1. Tl2MnSnSe4(110) slab (space group I-42m, tetragonal): ML-DFT-r2SCAN surface energy γ 0.2 J/m²
2. RbGa2Au3(110) slab (space group Cmmm, orthorhombic): ML-DFT-r2SCAN surface energy γ 0.5 J/m²
3. Al2Nb4O13(14-50) slab (space group R-3, rhombohedral): ML-DFT-r2SCAN surface energy γ 0.8 J/m²
4. Si3P2NCl3(10-1) slab (space group C2/c, monoclinic): ML-r²SCAN+D4 surface energy γ 0.1 J/m²
5. Ti3AgIr2(10-10) slab (space group P-3m1, trigonal): ML-DFT-r2SCAN surface energy γ 1.9 J/m²
6. Y3Ru2Al9(123) slab (space group Immm, orthorhombic): ML-DFT-r2SCAN surface energy γ 1.5 J/m²
7. Ca2Ir16Ga(0001) slab (space group R3m, rhombohedral): ML-DFT-r2SCAN surface energy γ 1.8 J/m²
8. Ti7GeV16O56(10-14) slab (space group R-3, rhombohedral): ML-DFT-r2SCAN surface energy γ 0.7 J/m²
9. Rb18Ge9Sb2Pt3S30 (space group P-3m1), (0001) surface: ML-DFT-r2SCAN surface energy γ 0.2 J/m²
10. Ca3TiN(10-17) slab (space group R-3c, rhombohedral): ML-r²SCAN+rVV10 surface energy γ 0.8 J/m²
11. GaAlAs2 (space group Pca21), (010) surface: ML-r²SCAN+rVV10 surface energy γ 0.8 J/m²
12. Pb2NbBiO6(10-11) slab (space group P321, trigonal): ML-DFT-r2SCAN surface energy γ 0.4 J/m²